Estimated by a model fitted to DFT

* P63/mmc Tc(0001) on P63/mcm Y5Ge3(0001): ML-predicted r2SCAN+rVV10 interfacial work of separation 3.2 J m⁻²
* Fddd TiGe2(111) on P63/mmc Be(10-11): ML-predicted r2SCAN+rVV10 interfacial work of separation 2.09 J m⁻²
* cubic Ir(111) with an α-Pt2Si(101) overlayer: ML-predicted r2SCAN+rVV10 interfacial work of separation 3.41 J m⁻²
* Im-3m Cr(111) on Pm-3m VRh3(110): ML-predicted r2SCAN+rVV10 interfacial work of separation 5.11 J m⁻²